Machine-learning estimates, not calculations

P-62m TaN(10-10) on P2/c ScNbO4(010) / surrogate r²SCAN+rVV10 (remark: this method failed a lab check: work of separation) / W_sep: 2.73 J m⁻²
Bi(0001) on YVO4(110) (zircon structure) / surrogate r²SCAN+rVV10 (remark: this method failed a lab check: a work of adhesion's change between two substrates) / W_sep: 0.29 J m⁻²